These calculated values have been blurred a little, so none is exact.

For Na on Cd's site next to interstitial H in zinc-blende CdTe (F-43m), the binding energy (positive if they attract) (between neutral defects) at the approximate HSE06 hybrid DFT level of theory is about 2.25 eV.
The table lists the approximate HSE06 hybrid DFT binding energy (positive if they attract) (between neutral defects) for Zn on Ga's site next to Zr on Ga's site in β-Ga2O3 (C2/m) as 3.8 eV.
Here the binding energy (positive if they attract) (between neutral defects) for the Be–Be complex (BeSi–BeSi) in 4H-silicon carbide (remark: Be_Si–Be_Si(0) may not be converged; Be_Si–Be_Si can rearrange into a lower defect) is given by approximate HSE06 hybrid DFT as 0.4 eV.
For O on N's site next to Sn on Ga's site in wurtzite GaN (P63mc), the approximate HSE06 hybrid DFT binding energy (positive if they attract) (between neutral defects) is 0.85 eV.
For the C–vacancy complex (CSi–VSi) in 4H-silicon carbide (remark: C_Si–v_Si can rearrange into a lower defect; v_Si can rearrange into a lower defect), the approximate HSE06 hybrid DFT binding energy (positive if they attract) (between neutral defects) is 0.0 eV.
The approximate HSE06 hybrid DFT number for the binding energy (positive if they attract) (between neutral defects) of the S–N complex (S_N–Nᵢ) in w-aluminum nitride is about 3.73 eV.
When the Al–La complex (AlZr–LaZr) in baddeleyite (zirconium dioxide) (remark: the host may rearrange around Al_Zr–La_Zr(0)) is treated with approximate HSE06 hybrid DFT, the binding energy (positive if they attract) (between neutral defects) is 1.87 eV.
Approximate HSE06 hybrid DFT binding energy (positive if they attract) (between neutral defects) for the Si–Sr complex (SiHf–SrHf) in monoclinic HfZrO₄ (HZO) (Pc, chemically ordered alloy) (remark: the host may rearrange around Si_Hf–Sr_Hf(0)): 1.10 eV.
Entry for the N–F complex (N_O–Fᵢ) in monoclinic hafnia (remark: N_O–F_i(0) can rearrange into a lower defect; N_O–F_i can rearrange into a lower defect; the host may rearrange around F_i(0); F_i can rearrange into a lower defect): approximate HSE06 hybrid DFT binding energy (positive if they attract) (between neutral defects) = about 1.8 eV.
Evaluating the binding energy (positive if they attract) (between neutral defects) for the Al–vacancy complex (AlZn–VSe) in sphalerite zinc selenide (remark: the host may rearrange around Al_Zn–v_Se(0)) with approximate HSE06 hybrid DFT gives 0.57 eV.
Entry for the F–Ti complex (FO–TiZr) in m-zirconium dioxide: approximate HSE06 hybrid DFT binding energy (positive if they attract) (between neutral defects) = about 1.47 eV.
